Estimates for ideal, clean interfaces

cubic SrPd₂ (111) covered by trigonal Ni₂In₃ (0001)
functional: ML-predicted r²SCAN+rVV10
work of separation per unit area: 2.2 J m⁻²

rhombohedral KErS₂ (0001) covered by cubic Ag (111)
functional: ML-predicted r²SCAN+rVV10
remark: this method failed a lab check: work of separation
work of separation per unit area: 0.3 J m⁻²

orthorhombic HfGeTe₄ (010) covered by hexagonal PdTe (101̄0)
functional: ML-predicted r²SCAN+rVV10
remark: this method failed a lab check: work of separation
work of separation per unit area: 0.4 J m⁻²

tetragonal TlInTe₂ (110) covered by orthorhombic Nb₂B₃ (010)
functional: ML-predicted r²SCAN+rVV10
remark: this method failed a lab check: work of separation
work of separation per unit area: 2.2 J m⁻²

C2/c YNbO4(010) on F-43m BeSe(100)
functional: ML-predicted r²SCAN+rVV10
work of separation per unit area: 1.8 J m⁻²

hexagonal SrPd₅ (101̄0) covered by cubic Au (111)
functional: ML-predicted r²SCAN+rVV10
work of separation per unit area: 2.6 J m⁻²

Pnna BiTaO4(010) on R-3c Cr2O3(01-12)
functional: ML-predicted r²SCAN+rVV10
work of separation per unit area: 1.2 J m⁻²

cubic RuS₂ (100) covered by rhombohedral Bi₂Te₃ (0001)
functional: ML-predicted r²SCAN+rVV10
work of separation per unit area: 0.6 J m⁻²

cubic KI (100) covered by cubic Al (111)
functional: ML-predicted r²SCAN+rVV10
remark: this method failed a lab check: work of separation
work of separation per unit area: 0.3 J m⁻²

Pnma PdGe(101) on Cmcm YSi(111)
functional: ML-predicted r²SCAN+rVV10
work of separation per unit area: 2.2 J m⁻²

tetragonal YSi₂ (001) covered by hexagonal Tc (0001)
functional: ML-predicted r²SCAN+rVV10
work of separation per unit area: 3.9 J m⁻²

Ccce AuSn4(001) on Im-3m V(110)
functional: ML-predicted r²SCAN+rVV10
work of separation per unit area: 3 J m⁻²

Fm-3m CaF2(110) on F-43m BeS(110)
functional: ML-predicted r²SCAN+rVV10
work of separation per unit area: 0.8 J m⁻²

cubic KMgH₃ (110) covered by orthorhombic Ag₂GeO₃ (001)
functional: ML-predicted r²SCAN+rVV10
work of separation per unit area: 1.8 J m⁻²

hexagonal MgTe (101̄0) covered by cubic Mo (111)
functional: ML-predicted r²SCAN+rVV10
remark: this method failed a lab check: work of separation
work of separation per unit area: 1.8 J m⁻²

cubic Fe (111) covered by cubic Al (100)
functional: ML-predicted r²SCAN+rVV10
work of separation per unit area: 4.1 J m⁻²